Surrogate-model predictions for real and hypothetical materials (not simulated directly):

| Crystal | Space group | System | Method | Remark | Result |
|---|---|---|---|---|---|
| Rb2PdBi2 | Cmcm, #63 | - | ML-r²SCAN+rVV10 | - | electron effective mass m* 0.48 m_e |
| NaPbIO6 | P312 | (0001) surface | ML-r²SCAN | - | valence band maximum below the vacuum level 6.87 eV |
| Be2Ti3O8 | C2/m, #12 | - | ML-r²SCAN | - | predicted E_gap 2.57 eV |
| ErSi/ZnSe(110) | - | - | ML-r²SCAN | - | interface energy per unit area -1.13 J/m2 |
| Cu5NbO6 | P-1, #2 | - | ML-r²SCAN+U | - | predicted E_gap 0.97 eV |
| LiMnP | Pnma, #62 | - | ML-r²SCAN | - | shear modulus G 45.7 GPa |
| Th5Mg3Ga2Cu4Tc3 | R3m | - | ML-r²SCAN | - | resistivity ρ at 300 K 107 μΩ-cm |
| Mg in Cu at 600 K | - | - | ML-r²SCAN | - | segregation free energy at grain boundaries (ΔF_seg) -0.46 eV |
| Sr6Mg2Sb3Pd4 | C2/c, #15 | - | ML-r²SCAN+rVV10 | - | plasma frequency ωp 1.85 eV |
| Sr2Ni2ZnAl | Ibam, #72 | - | ML-r²SCAN | - | shear modulus G 16.3 GPa |
| Ti3O(0001) [P-31c]/InSb(111)A [F-43m] stack | - | - | ML-r²SCAN+rVV10 with HSE06 band edges | this method failed a lab check | Schottky barrier to the conduction band -0.08 eV |
| CaIn6O4N4 | C2/c, #15 | temperature: 300 | ML-r²SCAN | - | κL (avg., isotopically pure, 300 K, r2SCAN-BTE) 14.7 W/m·K |
| Ca2OS | Pmn21, #31 | - | ML-HSE06 | - | ε∞ 4.02 |
| Pt(111) [Fm-3m] deposited on Y6WO12(11-20) [R-3] | - | - | ML-r²SCAN+rVV10 | this method failed a lab check | ideal work of separation (W_sep) 1.20 J/m2 |
| Cu2FeS3 | Cc, #9 | - | ML-r²SCAN | - | shear modulus G 24.1 GPa |
| CuGa3P2Se2 | P-4m2, #115 | (001) slab, from the bulk band edges | ML-r²SCAN | - | valence band maximum below the vacuum level 4.80 eV |